Estimates, from a fitted model

# ML-estimated θ_D [K]; ML-estimated bulk modulus [gigapascals]
FeSmSi₃ = 455 118
NbIr2Si2 = 297 241
Ni₂NbIn = 231 160
RuGe2 = 444 169
CuIr₂Te₃.₇S₀.₃ [P-3m1, trigonal] = 161 75
SrP₃ = 301 47.8
NMn₆Si₆ = 650 176
AuY₁₃ [Fm-3c, cubic] = 225 43.4
Co0.7Rh1.3 = 450 234
Pb₀.₇Sn₀.₂₃Se₀.₇₇Te₀.₃ = 174 45.4
Li₃FeGe₆ = 336 66
LaAl₀.₉₃Si₁.₀₇ [I4₁/amd, tetragonal] = 449 83
SiSbSe = 195 24.2
Os₂Mn₂O₇ = 442 174
Cu0.05ZrS1.8Te1.2 = 227 43.8
Bi₃Se₃O₂ = 169 65
TiSiO₄ = 727 173
LaNi₃.₆₈V₁.₃₂ [P6/mmm, hexagonal] = 309 130
FeScSi = 472 128
Gd3MnAl12 = 413 88
Re₂CeSiC = 308 183
V₅Se₄ = 331 85
Li₂ZnGe₀.₅Si₀.₅Se₄ = 255 42.0
ZrCu2Sn = 289 117
InAl₆Sn₆ = 245 56
Bi₂Sn₂Li = 147 43.2
LaGe₁₀Os₆Pt₃ = 285 191
TiNbB = 610 200
H₁₀GaSC₂ = 245 8.1
ZrSnPt2 = 189 167
Ir₃S₁₄ = 274 43.5
LaTe₄Pd₃O₁₂ = 269 48.2